# Machine-learning estimates (not first-principles results)

Sn2MgO5 (P21/c) was studied in ML-r²SCAN+U+rVV10, where its formation energy per atom equals -2.19 eV per atom.
Au6Pt2MnSc3 (P6/mmm) was studied in ML-r2SCAN, where its plasma frequency ωp equals 3.93 eV.
Within ML-r²SCAN+U, Mn3YCa2O8 (P4/mmm) is found to have an estimated electronic band gap of 0.00 eV.
Within an ML model of the study of a defect (r²SCAN, against HSE06's band edges, with one trapped carrier's self-interaction removed), In on the Hf site (InHf) in Hf2LiNa3S6 (C2/m) (remark: further charges may be stable) is found to have a defect formation energy at mid-gap under the most favorable growth conditions of 0.16 eV.